Estimated by a model fitted to DFT

[ML-estimated HSE06] hafnium zirconate (HfZrO4) (space group Pc), B–Ti defect pair (B_Zr–Ti_Hf), an ordered alloy: binding energy (positive if they attract) (B_Zr(+1) + Ti_Hf(+1) → B_Zr–Ti_Hf(+2)) = 0.54 eV
[surrogate HSE06] zinc-blende InP (space group F-43m), C on In's site next to La on In's site: binding energy (positive if they attract) (C_In(+1) + La_In(0) → C_In–La_In(+1)) = 0.48 eV
[surrogate HSE06] elemental silicon (Si), H–Li defect pair (H_i–Li_i): binding energy (positive if they attract) (Fermi level at the valence band's top) = -0.31 eV
[ML-estimated HSE06] θ-Al2O3 (space group C2/m), Re on Al's site next to interstitial Li: binding energy (positive if they attract) (between neutral defects) = 2.08 eV
[surrogate HSE06] gallium monoarsenide (GaAs), Ge–Se defect pair (Ge_Ga–Se_As): binding energy (positive if they attract) (Fermi level at mid-gap) = -0.54 eV
[ML-predicted HSE06] zinc monoxide (ZnO), Ga–Sn defect pair (Ga_Zn–Sn_Zn): binding energy (positive if they attract) (Fermi level at the valence band's top) = -0.85 eV
[ML-HSE06] β-trisilicon tetranitride (space group P6_3/m), Ba–Mg defect pair (Ba_Si–Mg_Si): binding energy (positive if they attract) (between neutral defects) = 2.2 eV
[ML-predicted HSE06] β-gallia, Ag–Zr defect pair (Ag_Ga–Zr_Ga): binding energy (positive if they attract) (between neutral defects) = 3.25 eV